Rough figures, taken from calculations and perturbed at random

Li migration by the interstitial mechanism in ZrO2 (P42/nmc) (tetragonal, charge +1) was studied in approximate r2SCAN (remark: The r2SCAN search in the smaller supercell gave a path whose top lies 1.9 eV above this path's highest saddle in that same cell; r2SCAN's barrier changed by +1.64 eV from the smaller supercell to the larger, so it may not be converged in the cell's size; With this defect the whole of the smaller supercell can distort from the tetragonal structure, and fall in r2SCAN by 0.6 eV), where its migration barrier (in all three dimensions) equals 2.05 eV.
Within approximate HSE06, the C-In pair (C<sub>O</sub>–In<sub>Hf</sub>) in baddeleyite-type hafnia is found to have a binding energy (positive if they attract) (C_O(+1) + In_Hf(-1) → C_O–In_Hf(0)) of 0.79 eV.
The Cl-Sc pair (Cl<sub>C</sub>–Sc<sub>Si</sub>) in 4H-silicon carbide was studied in approximate HSE06, where its transition level above valence band (+1/0) equals 2.74 eV.
B on Ga's site next to Mg on Ga's site in zinc-blende GaAs (F-43m) was studied in approximate HSE06, where its binding energy (positive if they attract) (between neutral defects) equals 0.03 eV.
The Bi-P pair (Bi<sub>Si</sub>–P<sub>Si</sub>) in diamond cubic silicon (Fd-3m, no. 227) was studied in approximate HSE06, where its transition level above valence band (+1/0) equals 0.79 eV.
Interstitial Ga diffusion in Al<sub>2</sub>O<sub>3</sub> (aluminum oxide) (R-3c, no. 167) (corundum, q = +1) was studied in approximate r2SCAN, where its migration barrier (in all three dimensions) equals 2.25 eV.